## orthorhombic MoO3(100) covered by rock-salt ErAs(100)
ML-r²SCAN+rVV10 with HSE06 band edges results
remark: this method failed a lab check; 4f levels left out
Schottky barrier height for electrons: 0.29 eV

## ML GeSe supported on HfTe2
ML-r²SCAN+rVV10 results
work of adhesion W_adh for rigid separation: 0.31 J m-2